Predictions of a model fitted to DFT for materials that may not exist (not first-principles results)

ML-r²SCAN run on TmCuS2 in Pnma, at 300 K finished: frequency below which heat is carried (90%) = 92 cm-1
ML-r2SCAN+rVV10 run on Y2PBr2F in C2/m, at 300 K finished: frequency below which heat is carried (90%) = 133 cm-1
ML-r2SCAN+U+rVV10 run on Cs2CuSrCl6 in P4/nmm, at 300 K finished: frequency below which heat is carried (90%) = 111 cm-1
ML-r²SCAN run on triclinic Ca2O7Sr2Te in P-1, calculated at 300 K finished: frequency below which heat is carried (90%) = 195 cm-1
ML-r²SCAN run on triclinic AgMgPaRb2Te6U in P-1, calculated at 300 K finished: frequency below which heat is carried (90%) = 71 cm-1
ML-r2SCAN+U run on triclinic BaNb2O7Zn in P-1, calculated at 300 K finished: frequency below which heat is carried (90%) = 239 cm-1
ML-r²SCAN run on LaHf2F11 in Ibam, at 300 K finished: frequency below which heat is carried (90%) = 276 cm-1
ML-r²SCAN run on CrO3 in Pna21, at 300 K finished: frequency below which heat is carried (90%) = 404 cm-1
ML-r²SCAN run on rhombohedral O2RbYb in R-3m, calculated at 300 K finished: frequency below which heat is carried (90%) = 155 cm-1
ML-r2SCAN+U run on TiCuO(AsO4) in Cc, at 300 K finished: frequency below which heat is carried (90%) = 227 cm-1
ML-r2SCAN+rVV10 run on ErSiAgAs2Se6 in Cc, at 300 K finished: frequency below which heat is carried (90%) = 87 cm-1
ML-r²SCAN run on orthorhombic CaNb2O4 in Pbcm, calculated at 300 K finished: frequency below which heat is carried (90%) = 253 cm-1
ML-r2SCAN+U run on monoclinic CrO8P2Te in P21/m, calculated at 300 K finished: frequency below which heat is carried (90%) = 173 cm-1
ML-r²SCAN run on trigonal AlBaHSi in P3m1, calculated at 300 K finished: frequency below which heat is carried (90%) = 144 cm-1
ML-r2SCAN+U run on tetragonal CaF4In in I4/mcm, calculated at 300 K finished: frequency below which heat is carried (90%) = 243 cm-1
ML-r2SCAN+rVV10 run on orthorhombic Cs2Mg4S8SeU2 in Cmmm, calculated at 300 K finished: frequency below which heat is carried (90%) = 154 cm-1
ML-r²SCAN run on trigonal Hf4O7RuS14Y6 in P-3, calculated at 300 K finished: frequency below which heat is carried (90%) = 190 cm-1
ML-r²SCAN run on monoclinic Be2Hg3Se8Zn3 in P21/m, calculated at 300 K finished: frequency below which heat is carried (90%) = 91 cm-1
ML-r2SCAN+rVV10 run on orthorhombic As3Ga5O3 in Pmm2, calculated at 300 K finished: frequency below which heat is carried (90%) = 114 cm-1
ML-r2SCAN+U run on tetragonal F4MnZr in I4/mcm, calculated at 300 K finished: frequency below which heat is carried (90%) = 231 cm-1
ML-r2SCAN+rVV10 run on tetragonal MnPRb in P4/nmm, calculated at 300 K finished: frequency below which heat is carried (90%) = 120 cm-1
ML-r²SCAN run on orthorhombic Lu2Mg2O7Ti in Imma, calculated at 300 K finished: frequency below which heat is carried (90%) = 196 cm-1
ML-r2SCAN+rVV10 run on monoclinic MgSb2Sr2 in Cm, calculated at 300 K finished: frequency below which heat is carried (90%) = 89 cm-1
ML-r2SCAN+rVV10 run on trigonal BeS4Sb2Se in P3121, calculated at 300 K finished: frequency below which heat is carried (90%) = 89 cm-1